Formula  Space group  Case  Method  Remark  Result
MgSnAsP  I2<sub>1</sub>2<sub>1</sub>2<sub>1</sub>  Fe incorporated on the Mg sublattice (FeMg)  ML-r²SCAN+rVV10 with HSE06 band edges  further charges may be stable  donor level (0/+) above E<sub>v</sub> 0.4 eV
S-Ta-Se glass (25 at.% Ta and 4 at.% Se, balance S)  -  -  ML-r²SCAN+rVV10  a learned potential made the glass  volumetric mass density 5.2 g/cc
Ga3NiPt2O15  C2  -  ML-r²SCAN+rVV10  -  estimated energy band gap 0.2 eV
ZnSn2Cl6  P21  -  ML-r2SCAN meta-GGA  -  bulk modulus B 9 GPa
β-Ga<sub>1.75</sub>In<sub>0.25</sub>O<sub>3</sub>/β-Al<sub>1.25</sub>In<sub>0.25</sub>Ga<sub>0.5</sub>O<sub>3</sub> heterojunction grown on β-Al<sub>0.75</sub>Ga<sub>1.25</sub>O<sub>3</sub>(−201)  -  -  an ML model of a dielectric-dependent hybrid+SOC  this method failed a lab check  valence band offset (first layer relative to the second layer) 0.3 eV
PdPuS<sub>4</sub> (0001) surface  P-3m1  -  ML-RPBE  -  OH adsorption energy (RPBE) 1.5 eV
Hf7Th3TiC4N20  P-1  -  ML-r2SCAN meta-GGA  -  estimated energy band gap 1.2 eV
Ta<sub>3</sub>Pt<sub>4</sub>Ga  R-3m  -  ML-r2SCAN meta-GGA  -  Drude plasma energy ħΩ_p 4.3 eV
Bi<sub>12</sub>PbO<sub>19</sub>  R3  -  ML-r²SCAN+rVV10  -  bulk modulus B 46 GPa
Ni<sub>3</sub>Zn<sub>2</sub>P (01-15) surface  R-3m  -  ML-r²SCAN+rVV10  -  electron work function 4.7 eV
Y<sub>6</sub>CdTcSi<sub>8</sub>O<sub>28</sub>  P1  -  ML-r2SCAN meta-GGA  -  bulk modulus B 118 GPa
cesium fluoride (CsF)  Fm-3m  -  ML-r²SCAN, quasi-harmonic to first order  -  r²SCAN orientation-averaged coefficient of linear thermal expansion at 300 K 29 ppm/K